Rough figures, taken from calculations and perturbed at random

approximate DFT-HSE06 predicts that interstitial H next to interstitial O in HfO2 (Pca21) has a binding energy Eb for Fermi energy at the conduction band edge (positive = bound) of 0.66 eV. approximate DFT-HSE06 gives F on C's site next to a vacancy of C in 4H-SiC (P63mc) a binding energy Eb for Fermi energy at the conduction band edge (positive = bound) of 2.47 eV. approximate DFT-HSE06 predicts that the P_C–P_C pair in diamond (C) (remark: P_C–P_C(-2) has rearranged away from the named sites; the host may rearrange around P_C–P_C(-2)) has a binding energy Eb for (P_C-P_C)[2-] from P_C[0] + P_C[0] + 2 e⁻ (positive = bound) of 3.2 eV. approximate DFT-HSE06 predicts that the Be_Ga–Li_Ga pair in β-Ga2O3 has a binding energy Eb for (Be_Ga-Li_Ga)[3-] from Be_Ga[-] + Li_Ga[2-] (positive = bound) of -0.65 eV. approximate DFT-HSE06 predicts that the Ge_Al–Hf_Al pair in wurtzite AlN (P63mc, #186) has a binding energy Eb for (Ge_Al-Hf_Al)[-] from Ge_Al[-] + Hf_Al[0] (positive = bound) of 1.54 eV. approximate DFT-HSE06 gives the Cl_O–La_Zr pair in monoclinic ZrO2 a binding energy Eb for (Cl_O-La_Zr)[2+] from Cl_O[2+] + La_Zr[0] (positive = bound) of 1.37 eV. approximate DFT-HSE06 predicts that the Te_Si–O_i pair in diamond cubic Si has a binding energy Eb for neutral defects (positive = bound) of 0.12 eV. approximate DFT-HSE06 gives the S_Ge–Si_Ge pair in diamond-cubic Ge a binding energy Eb for neutral defects (positive = bound) of 0.49 eV. approximate DFT-HSE06 gives the Al_Si–N_O pair in zircon-type ZrSiO4 a binding energy Eb for neutral defects (positive = bound) of 1.21 eV. approximate DFT-HSE06 predicts that the Na_Cd–Vac_Cd pair in zinc blende CdTe has a binding energy Eb for Fermi energy at the conduction band edge (positive = bound) of -0.83 eV. approximate DFT-HSE06 gives a vacancy of In next to interstitial H in bixbyite In2O3 (Ia-3) a binding energy Eb for neutral defects (positive = bound) of 2.95 eV. approximate DFT-HSE06 gives La on Sr's site next to a vacancy of Ti in tetragonal SrTiO3 (I4/mcm) (remark: sensitive to the host's soft mode; the perfect host can distort, which the reference lacks; the host may rearrange around La_Sr–v_Ti(+1); La_Sr–v_Ti can rearrange into a lower defect; the host may rearrange around v_Ti(0); v_Ti can rearrange into a lower defect) a binding energy Eb for (La_Sr-Vac_Ti)[+] from La_Sr[+] + Vac_Ti[0] (positive = bound) of -0.14 eV. approximate DFT-HSE06 predicts that the La_Zr–Vac_O pair in HfZrO4 (Pc, #7) (ordered alloy phase) has a binding energy Eb for neutral defects (positive = bound) of 3.84 eV. approximate DFT-HSE06 predicts that Ag on Zn's site next to Na on Zn's site in wurtzite ZnO (P63mc) (remark: a level of Na_Zn may be missing) has a binding energy Eb for (Ag_Zn-Na_Zn)[0] from Ag_Zn[+] + Na_Zn[-] (positive = bound) of 0.22 eV. approximate DFT-HSE06 predicts that the C_S–Vac_S pair in 2H-MoS2 (P63/mmc, #194) has a binding energy Eb for (C_S-Vac_S)[0] from C_S[0] + Vac_S[0] (positive = bound) of 0.83 eV. approximate DFT-HSE06 gives the F_O–Zr_La pair in A-La2O3 a binding energy Eb for (F_O-Zr_La)[2+] from F_O[+] + Zr_La[+] (positive = bound) of -0.17 eV. approximate DFT-HSE06 predicts that C on N's site next to C on N's site in β-Si3N4 (P63/m) has a binding energy Eb for (C_N-C_N)[0] from C_N[0] + C_N[0] (positive = bound) of 2.01 eV. approximate DFT-HSE06 gives F on N's site next to In on Ga's site in wurtzite GaN (P63mc) a binding energy Eb for (F_N-In_Ga)[0] from F_N[0] + In_Ga[0] (positive = bound) of 0.95 eV. approximate DFT-HSE06 predicts that the F_O–O_N pair in sinoite (Si2N2O) has a binding energy Eb for (F_O-O_N)[2-] from F_O[-] + O_N[-] (positive = bound) of 0.17 eV. approximate DFT-HSE06 gives the P_Ge–P_Ge pair in α-quartz GeO2 (P3121, #152) a binding energy Eb for Fermi level at the host's own trapped hole's level (positive = bound) of -0.79 eV.